These calculated values have been blurred a little, so none is exact

[approximate DFT-r2SCAN] HfO2 (space group P21/c), F migration by the vacancy mechanism, monoclinic, on O's site, paired with a vacancy of O, charge +3 (remark: The guest and the vacancy have formal charges of one sign, so they may repel, and be kept together only by the definition): migration energy in the (1 0 0) plane = 1.73 eV
[approximate DFT-HSE06] 4H-SiC (space group P63mc), Sc on Si's site next to a vacancy of C: acceptor level (0/1-) above Ev = 2.13 eV
[approximate DFT-HSE06] zinc blende GaAs, carbon dopant on an arsenic site next to an arsenic monovacancy (C_As–V_As): transition level (0/2-) above Ev = 1.58 eV
[approximate DFT-HSE06] wurtzite GaN, arsenic dopant on a nitrogen site next to a nitrogen interstitial (As_N–Nᵢ) (remark: As_N–N_i(+3) has rearranged away from the named sites): binding energy Eb (Fermi level at the valence band maximum, positive if bound) = 1.52 eV
[approximate DFT-HSE06] ordered Hf₀.₅Zr₀.₅O₂ (space group Pc), aluminum dopant on a hafnium site next to a strontium dopant on a hafnium site (Al_Hf–Sr_Hf), ordered alloy (remark: the host may rearrange around Al_Hf–Sr_Hf(0); the host may rearrange around Al_Hf–Sr_Hf(-1)): acceptor level (0/1-) above Ev = 0.84 eV
[approximate DFT-HSE06] zinc blende Si₀.₅Ge₀.₅, antimony dopant on a silicon site next to hydrogen in an interstitial position (Sb_Si–Hᵢ), ordered alloy (remark: Sb_Si–H_i(0) can rearrange into a lower defect; Sb_Si–H_i can rearrange into a lower defect): binding energy Eb (neutral defects, positive if bound) = 0.82 eV
[approximate DFT-HSE06] beta-Ga₂O₃ (space group C2/m), germanium dopant on a gallium site next to a sulfur dopant on an oxygen site (Ge_Ga–S_O) (remark: Ge_Ga–S_O(+5) may not be converged; the host may rearrange around Ge_Ga–S_O(+5)): transition level (5+/3+) above Ev = 0.99 eV
[approximate DFT-HSE06] theta-Al₂O₃, gallium dopant on an aluminum site next to a silicon dopant on an aluminum site (Ga_Al–Si_Al): binding energy Eb (Fermi level at the valence band maximum, positive if bound) = 0.1 eV